Properties predicted by machine learning:

Within ML-r²SCAN+rVV10, C24H26F2O14Cr2 (P-1) is found to have a bulk elastic modulus of 13.3 GPa.

Within ML-HSE06+SOC, the interface of InGaAs (In content 6.25%) with InAs (substrate: In$_{0.25}$Al$_{0.75}$P(110)) (remark: this method failed a lab check) is found to have a valence band offset (In$_{0.0625}$Ga$_{0.9375}$As relative to InAs) of -0.39 eV.

The (11$\bar{2}$0) surface plane of Ag3 O2 Zn1 (No. 157) was studied in ML-r2SCAN meta-GGA, where its work function φ equals 4.96 eV.

Within ML-r²SCAN+rVV10, monolayer InSe on a RuAl(110) electrode is found to have a rigid work of separation of 2.50 J m-2.

A native Se interstitial ($\mathrm{Se_{i}}$) in F3 Fe1 S1 Se5 (No. 33) was studied in ML-r²SCAN with HSE06 band edges (remark: further charges may be stable), where its acceptor ionization energy (0/-) equals 1.51 eV.

melt-quenched amorphous Si$_{0.52}$Hf$_{0.25}$Al$_{0.23}$O$_{0.547}$N$_{0.892}$ was studied in ML-r2SCAN meta-GGA (remark: a learned potential made the glass), where its static relative permittivity equals 11.6.

The (010) surface of SrAg2ZrS4 (I222) (from the bulk band edges) was studied in ML-HSE06 hybrid DFT, where its ionization energy equals 5.35 eV.

the anti-Ruddlesden–Popper Ca$_4$Bi$_2$O(001)/rhombohedral RbHoO$_2$(10$\bar{1}$4) heterointerface was studied in ML-r²SCAN+rVV10 with HSE06 band edges (remark: 4f levels left out), where its valence band offset (Ca$_4$Bi$_2$O relative to RbHoO$_2$) equals 3.66 eV.